Machine-learning estimates for possibly hypothetical materials (not first-principles results):

nickel gallate (No. 62), antisite Ga on the Ni sublattice by ML-r2SCAN, against HSE06's band edges -> deepest defect energy level (above the VBM or below the CBM, whichever is closer) 0.75 eV
antimony selenide (No. 12), substitutional O impurity at the Sb site by ML-HSE (remark: further charges may be stable) -> acceptor level (-/0) below Ec 0.63 eV
Sc3ZrCu2 (No. 99) by ML-r²SCAN -> interband contribution to ε2 at 3 eV 9.2
Ni2Co3S8 (No. 2) by ML-r2SCAN+U -> bulk modulus −V(∂P/∂V) 89 GPa
Ba2YMg3Bi4 (P-4m2) by ML-r2SCAN+rVV10 -> resistivity–mean free path product along the worst axis 275 ×10⁻¹⁶ Ω m²
Al11O15N (No. 1), antisite Al on the N sublattice, at the chemical potential limit most favorable to the defect by ML-r2SCAN with HSE06 band edges (remark: further charges may be stable) -> ΔEf(q = +2) with the Fermi energy at the VBM -3.08 eV
AcB (No. 63) by ML-r2SCAN+rVV10 (remark: probably metallic, and in good metals electrons carry most of the heat) -> minimum lattice thermal conductivity 0.399 W/m-K
HfMn3Sn2Te3O6 (P1) by ML-r²SCAN -> energy distance to the next-lowest conduction band with the same spin orientation 0.42 eV